Estimated by a model fitted to DFT

- tetragonal Sn(101) grown on trigonal Er$_2$O$_2$Se(0001): ML-r²SCAN+rVV10 (remark: this method failed a lab check: work of separation) work of separation per unit area 0.73 J/m2